These calculated values have been blurred a little, so none is exact.

For the ΔE (substituting for Si in bulk Si0.5Ge0.5, relative to the main interface site) for Si0.5Ge0.5 on (110) Si with Tl substitution for either Ge or Si at the interface (1.19×10¹⁴ per cm²) (remark: the alloy is an ordered stand-in), the approximate DFT-HSE06 value is about -0.03 eV.
The n-SBH change obtained with approximate r²SCAN (VASP, unrelaxed, k points: 4) for the P-on-Si substitution with 1 Ti, 1 Ge and 2 Si neighbours at the a-Ti0.50(Si,Ge)0.50-on-Si0.5Ge0.5 contact (layer 1, site 1, sample 3) is about -0.1 eV.
Entry for a solid solution of potassium in molybdenum at a temperature of 400 K: approximate DFT-r2SCAN E_seg at the most stable site = about -2.87 eV.
For Cu(i) migration in BN (P63/mmc, hexagonal, q = 0, unpaired electrons: 1), the (0 0 1) in-plane migration barrier at the approximate DFT-r2SCAN level of theory is 0.1 eV.
The approximate DFT-r2SCAN data give the dopant energy at the interface relative to that in bulk Si0.5Ge0.5 for Cl as an interstitial at the interface of Si0.5Ge0.5 on Ge(001) (0.78×10¹⁴ per cm²) (remark: the alloy is an ordered stand-in) as 0.1 eV.
The short answer is that the approximate DFT-r2SCAN vacancy formation energy E_f for the indium–vacancy pair moving on the molybdenum sublattice in Mo (Im-3m, bcc) is 3.3 eV.
If you need the metastable donor ionization energy (1+/0) for Ge on Al's site next to Zr on Al's site in wurtzite AlN (P63mc), approximate DFT-HSE06 gives 2.28 eV.
For reference, the approximate DFT-r2SCAN association energy (Ga(Si)¹⁻ + O(C)²⁺ → (Ga(Si)-O(C))¹⁺, > 0 is attractive) for Ga(Si)–O(C) in 4H-SiC (P63mc) is about 1.6 eV.
Approximate DFT-r2SCAN puts the lowest energy found relative to the nearest-neighbour configuration for defects 4.01 Å apart in charge state 0 for Al(Ge)–Sb(Ge) in diamond-cubic Ge at -0.10 eV.
In this work, the site energy inside GaAs with respect to that inside Ge for an interstitial H atom at the GaAs-on-Ge(001) interface (1.55×10¹⁴ per cm²) (remark: another sort of site lies lower) at the approximate DFT-HSE06 level is 0.3 eV.
What does approximate r²SCAN+rVV10 with HSE06 band edges give for the valence band offset (ErAuSn relative to TeO2) of the cubic ErAuSn(100)/tetragonal TeO2(101) interface (remark: 4f levels left out)? 2.75 eV.
Approximate DFT-r2SCAN association energy (S(O)⁴⁺ + Sn(Ga)¹⁺ → (S(O)-Sn(Ga))⁵⁺, > 0 is attractive) for S(O)–Sn(Ga) in monoclinic Ga2O3 (remark: S_O–Sn_Ga(+5) may not be converged; S_O(+4) may not be converged; the host may rearrange around S_O(+4)): about -1.9 eV.
The approximate DFT-HSE06 prediction for the metastable (4+/3+) defect level below the bottom of the conduction band of N(O)–Ti(Ga) in beta-Ga2O3 (C2/m) (remark: N_O–Ti_Ga(+4) may not be converged) is 3.1 eV.
